Surrogate-model predictions

Calculations on Si on Hf's site next to W on Hf's site in HfO2 [Pca21] with ML-estimated HSE (remark: shallow levels aren't counted) yield a charge-state transition level (6-/8-) referenced to the VBM of 5.94 eV. Calculations on the niobium–beryllium complex (NbAl–BeAl) in AlN with estimated HSE (remark: shallow levels aren't counted) yield a charge-state transition level (0/-) referenced to the VBM of 4.4 eV. With ML-predicted HSE, we obtain for the lithium–lanthanum complex (LiAl–LaAl) in α-Al<sub>2</sub>O<sub>3</sub> (remark: shallow levels aren't counted) a charge-state transition level (-/2-) referenced to the VBM of 2.11 eV. Calculations on the iron–carbon complex (FeSi–CSi) in β-Si<sub>3</sub>N<sub>4</sub> with surrogate HSE (remark: shallow levels aren't counted) yield a charge-state transition level (2-/4-) referenced to the VBM of 4.95 eV.